# Machine-learning estimates

ML-r²SCAN+U and HSE06 run on CdNiMoF8 [P-62c] finished: static ε_r = 6.34
ML-r2SCAN meta-GGA run on amorphous SiO2/HfO2 with an oxide layer of 75% Ge and 25% Ce (remark: a learned potential made the glass; this method failed a lab check; the HfO2 is largely crystalline) finished: shift in threshold voltage = -0.296 V